* melt-quenched amorphous 76SiO2-24BaO (mol%): ML-r2SCAN+rVV10 (remark: a learned potential made the glass) Young's modulus E 55 GPa
* a-Co74Hf8Nb10Ge8: ML-r²SCAN (remark: a learned potential made the glass; the modulus is about 15% above a fully relaxed glass's) Young's modulus E 148 GPa
* melt-quenched amorphous 65SiO2-35SrO (mol%): ML-r2SCAN+rVV10 (remark: a learned potential made the glass) Young's modulus E 62 GPa
* melt-quenched amorphous Zr0.74Y0.17Hf0.09O0.766N0.766: ML-r2SCAN+rVV10 (remark: a learned potential made the glass) Young's modulus E 142 GPa
* melt-quenched amorphous Zr43Sb17Te16S24: ML-r2SCAN+rVV10 (remark: a learned potential made the glass) Young's modulus E 60 GPa
* amorphous Ga45In40Zn15 oxide: ML-r2SCAN+rVV10 (remark: a learned potential made the glass) Young's modulus E 108 GPa
* melt-quenched amorphous 72TiO2-22.2GeO2-5.8Al2O3 (mol%): ML-r2SCAN+rVV10 (remark: a learned potential made the glass) Young's modulus E 109 GPa
* melt-quenched amorphous In10Te62Sb28: ML-r2SCAN+rVV10 (remark: a learned potential made the glass) Young's modulus E 22.1 GPa
* melt-quenched amorphous As29Te60S11: ML-r2SCAN+rVV10 (remark: a learned potential made the glass) Young's modulus E 18.8 GPa
* amorphous In82Si11Sn7 oxide: ML-r2SCAN+rVV10 (remark: a learned potential made the glass) Young's modulus E 105 GPa
* melt-quenched amorphous Zr0.67W0.33O0.932N0.932: ML-r2SCAN+rVV10 (remark: a learned potential made the glass) Young's modulus E 135 GPa
* melt-quenched amorphous Fe45B42C13: ML-r²SCAN (remark: a learned potential made the glass; the modulus is about 15% above a fully relaxed glass's) Young's modulus E 230 GPa
* melt-quenched amorphous 73.5SiO2-24.5MgO-2B2O3 (mol%): ML-r2SCAN+rVV10 (remark: a learned potential made the glass) Young's modulus E 72 GPa
* melt-quenched amorphous Ge17Se73S10: ML-r2SCAN+rVV10 (remark: a learned potential made the glass) Young's modulus E 12.2 GPa
* melt-quenched amorphous 23.5Ga2O3-45.7SnO2-30.9ZnO (mol%): ML-r2SCAN+rVV10 (remark: a learned potential made the glass) Young's modulus E 119 GPa
* amorphous Ni84N16 oxide: ML-r2SCAN+rVV10 (remark: a learned potential made the glass) Young's modulus E 98 GPa
* amorphous Si68Al32 oxynitride with 30% N: ML-r2SCAN+rVV10 (remark: a learned potential made the glass) Young's modulus E 137 GPa
* melt-quenched amorphous Ge17Te67Se16: ML-r2SCAN+rVV10 (remark: a learned potential made the glass) Young's modulus E 18.2 GPa
* melt-quenched amorphous 61GeO2-39WO3 (mol%): ML-r2SCAN+rVV10 (remark: a learned potential made the glass) Young's modulus E 38.7 GPa
* melt-quenched amorphous 82Ta2O5-18Ga2O3 (mol%): ML-r2SCAN+rVV10 (remark: a learned potential made the glass) Young's modulus E 89 GPa
* a-Zr81Co15B4: ML-r²SCAN (remark: a learned potential made the glass; the modulus is about 15% above a fully relaxed glass's) Young's modulus E 70 GPa
* melt-quenched amorphous B30N30H40 (ρ = 2.395 g/cm³): ML-r2SCAN+rVV10 (remark: a learned potential made the glass) Young's modulus E 264 GPa
* melt-quenched amorphous 53HfO2-20.5La2O3-26.5SiO2 (mol%): ML-r2SCAN+rVV10 (remark: a learned potential made the glass) Young's modulus E 100 GPa
* melt-quenched amorphous 38TiO2-38HfO2-24ZrO2 (mol%): ML-r2SCAN+rVV10 (remark: a learned potential made the glass) Young's modulus E 137 GPa